{"formula": "monoclinic C5H11CuNO7S", "sg": "P21, #4", "xc": "ML-r²SCAN+rVV10", "Poisson coefficient": 0.32}
{"formula": "orthorhombic TiAl2Sb6S3O26", "sg": "P2221, #17", "xc": "ML-r²SCAN+rVV10 and r²SCAN", "highest shear-mode piezoelectric charge coefficient [pC/N]": 7}